Surrogate-model predictions

hexagonal AlN (0001)B grown on loellingite FeAs2 (001) by ML-r²SCAN+rVV10 → ideal work of separation 2.6 J/m2
Fd-3m Bi2Ir2O7(110) on Ama2 Sr2SnS4(100) by ML-r²SCAN+rVV10 (remark: this method failed a lab check: work of separation) → ideal work of separation 1.2 J/m2